Values estimated by a neural network for materials that may not exist (not calculations)

Crystal	Space group	Theory	Remark	Magnetic moment [μB/atom]
Cs2K2Sr2Ti3Sb2O14F2	Fmm2	ML-r2SCAN+rVV10	-	0.000
ZnFe4IrRu2Rh2	Cmmm	ML-r²SCAN	-	0.008
Tl3InMo9W3Se24	I4/mmm	ML-r²SCAN	-	0.000
Th6Mn3GaMo3As	R-3m	ML-r²SCAN	-	0.001
Sr2(O2)Cl3	C2/m	ML-r2SCAN+rVV10	-	0.006
CaHfWN	Pc	ML-r²SCAN	-	0.000
MgWN2	I-42d	ML-HSE	-	0.000
CrP2	P63/mmc	ML-r2SCAN+rVV10	-	0.000
Sr2YTaTiO8	C2/c	ML-r²SCAN	-	0.000
Zn2OS	Pna21	ML-HSE	-	0.000
Ca6Ho2Al4O15	P2/c	ML-r²SCAN	4f moments left out	0.000
Ti3Al12Ni2Pd6Au4	Pmm2	ML-r²SCAN	-	0.000
Y5Ge3	P63/mcm	ML-GGA-PBEsol	-	0.001
Cr7RhO12	P-1	ML-HSE	-	0.001
La2Ni2As	Immm	ML-r²SCAN	-	0.001
Hf3RhCu2	P4/mmm	ML-r²SCAN	-	0.001
TiInCo2BiO9	C2	ML-r2SCAN+U+rVV10	-	0.000
RbNaZn2F6	P4/mmm	ML-r²SCAN	-	0.000
Cu2GeTe3	Imm2	ML-r2SCAN+rVV10	-	0.000
Co3RhLaPt	Cm	ML-r²SCAN	-	0.967
AlCa3RuO6	R-3c	ML-r²SCAN	-	0.026
Yb(IO3)3	P21/c	ML-r²SCAN	-	0.069
MgCoNiPt2W2N	F-43m	ML-r²SCAN	-	0.022
ZnBeS2	P41212	ML-r2SCAN+rVV10	-	0.000